Approximate values from a learned model for possibly hypothetical materials.

Compound, Symmetry, System, Method, Remark, Result
"Pnma SrHfO3(001) on P-4m2 CdZnTe2(100) [zincblende (110)], fit 2", -, -, ML-r²SCAN+rVV10 with HSE06 band edges, -, valence band step from CdZnTe2 to SrHfO3 -2.8 eV
Ba1 K3 Na1 O12 W3, No. 206, temperature: 300, ML-r2SCAN, -, r2SCAN-BTE orientationally averaged lattice thermal conductivity at 300 K in the isotopically pure limit 0.6 W m-1 K-1
AgMg2AlSe4, I-42m, -, ML-r2SCAN, -, r2SCAN-BTE orientationally averaged lattice thermal conductivity at 300 K in the isotopically pure limit 2.8 W m-1 K-1
Pm-3m Cu3Au (100)/P-3m1 SrMg2As2 (10-11) interface, -, -, ML-r²SCAN+rVV10 with HSE06 band edges, this method failed a lab check, n-type Schottky barrier height 0.6 eV
a-In22Ge22Te56, -, -, ML-r2SCAN, a learned potential made the glass, zero-frequency dielectric constant 25
Pd2TiO6, P42/mnm, -, ML-r²SCAN+U, -, incompressibility 235 GPa
Fe3Si on ZnO(000-1), -, -, ML-r²SCAN with HSE06 band edges, this method failed a lab check, n-type Schottky barrier height -0.3 eV
Bi2 Na5 Nd3 O10, No. 2, -, ML-r²SCAN+rVV10, -, electron effective mass 1.2 m_0
WPt2, P63/mmc, -, "ML-r²SCAN, quasi-harmonic to first order", -, average linear CTE at 300 K (r2SCAN) 8 ppm/K
a-Al0.8Ta0.2O1.03N0.44/InGaP2 heterojunction, -, -, ML-r²SCAN with hybrid band edges, a learned potential made the glass; this method failed a lab check, electron tunneling barrier 1.6 eV
a-Si24Sb4Te22Se37S13, -, -, ML-r²SCAN+D3, a learned potential made the glass, estimated band gap (tail states excluded) 1.8 eV
Ge6 Li10 Si3 Ti5, No. 140, -, ML-r2SCAN, without LO-TO splitting, highest-frequency Γ mode without LO–TO splitting 517 cm-1
As1 Na2 Sb1 Se4, No. 15, -, ML-r²SCAN+rVV10, -, electron effective mass 0.3 m_0
SrLaMn2O6, Imm2, -, ML-HSE06, -, estimated energy band gap 0.0 eV
Ba2PtInO6, Fm-3m, -, ML-r2SCAN, without LO-TO splitting, highest-frequency Γ mode without LO–TO splitting 729 cm-1
O12 Te4 V1, No. 1, -, ML-r2SCAN, -, formation energy from the elements -1.2 eV per atom